| Crystal | Symmetry | System | Functional | Remark | Result |
|---|---|---|---|---|---|
| Nb2Se3 contact to β-Ga2O3(-201) | - | - | ML-r2SCAN with HSE06 band edges | this method failed a lab check | Schottky barrier height for electrons 0.15 eV |
| YB2 contact to β-Ga2O3(100) | - | - | ML-r2SCAN with HSE06 band edges | this method failed a lab check | Schottky barrier height for electrons 0.10 eV |
| Ac4AsPH4Cl2 | P-3m1 | - | ML-DFT-r2SCAN | - | hole mass 1.37 m_e |
| Pd(001) coating on MgF2(101) | - | - | ML-r2SCAN+rVV10 with HSE06 band edges | - | Schottky barrier height for electrons 3.79 eV |
| SnHVO4 | Pmc21 | (100) facet | ML-r2SCAN+rVV10 | - | VBM depth below vacuum 6.00 eV |
| Zr3Ti on amorphous SiO2 | - | - | ML-DFT-r2SCAN | a learned potential made the glass | unrelaxed interfacial separation energy per unit area 3.27 J m⁻² |
| β-In2O3/β-Al1.5Ga0.5O3 on β-Ga2O3(010) | - | - | an ML model of a dielectric-dependent hybrid + spin-orbit coupling | this method failed a lab check | E_v(β-In2O3) - E_v(β-Al1.5Ga0.5O3) 0.30 eV |
| junction between HgxMg1−xS (x = 0.3125) and In0.0625Al0.9375As0.3125P0.6875, coherently strained to (001)-oriented GaAs | - | - | ML-HSE06 + spin-orbit coupling | this method failed a lab check | E_c(In0.0625Al0.9375As0.3125P0.6875) - E_c(Hg0.3125Mg0.6875S) 0.36 eV |
| LaPd9Cu3 | C2/m | - | ML-DFT-r2SCAN | - | Drude plasma frequency 3.15 eV |
| V2Ni3S8 | Pbam | Ni self-interstitial (Ni(i)), in the growth that favours it most | ML-r2SCAN with HSE06 band edges | further charges may be stable | formation energy ΔE_f with the Fermi level at the center of the bandgap 0.41 eV |
| LaCo3Al2 | Cmmm | - | ML-DFT-r2SCAN | - | shear modulus 59 GPa |
| CsTaS4 | Cm | Ta vacancy defect (Vac(Ta)), in the growth that favours it most | ML-r2SCAN with HSE06 band edges | further charges may be stable | formation energy ΔE_f with the Fermi level at the center of the bandgap 1.47 eV |
| LaSiTiOx glass (La:Si:Ti = 46:45:9) | - | - | ML-DFT-r2SCAN | a learned potential made the glass | estimated gap with tail states 3.79 eV |
| Lu6Ta3C8 | P-31m | - | ML-DFT-r2SCAN | - | shear modulus 133 GPa |
| CsSmS2 | R-3m | (0001) facet | ML-DFT-r2SCAN | - | surface energy per unit area 0.43 J m⁻² |
| Lu3Pt on top of a-HfO2 | - | - | ML-DFT-r2SCAN | a learned potential made the glass | unrelaxed interfacial separation energy per unit area 3.78 J m⁻² |
| Rh7Zn5B3 | Pmma | - | ML-DFT-r2SCAN | - | estimated energy band gap 0.00 eV |
| Ba3Nb4O13 | P4/mmm | - | ML-DFT-r2SCAN | - | hole mass 2.55 m_e |
| Y8PSe4S3 | R-3m | - | ML-DFT-r2SCAN | - | Drude plasma frequency 3.53 eV |
| KLa3Ga20Au22 | P2/m | - | ML-r2SCAN+rVV10 | - | B_0 94 GPa |
| CaErAgS3 | Cmcm | pair of Ca_Er and Er_Ca antisite defects, charge: 0 | ML-DFT-r2SCAN | - | formation energy of a pair of neighbouring anti-site defects 0.55 eV |
| AgInP2Se6 | P-31c | N on Se's site, in the growth that favours it most | ML-r2SCAN+rVV10 with HSE06 band edges | further charges may be stable | formation energy ΔE_f with the Fermi level at the center of the bandgap 2.33 eV |
| junction between β-(AlxGa1−x)2O3 (x = 0.25) and β-Al0.75In0.5Ga0.75O3, coherently strained to (−201)-oriented β-Al1.25In0.25Ga0.5O3 | - | - | an ML model of a dielectric-dependent hybrid + spin-orbit coupling | this method failed a lab check | E_c(β-Al0.75In0.5Ga0.75O3) - E_c(β-Al0.5Ga1.5O3) -0.19 eV |
| Zr in Al at 900 K | - | - | ML-DFT-r2SCAN | - | ΔG_seg at grain boundaries -0.42 eV |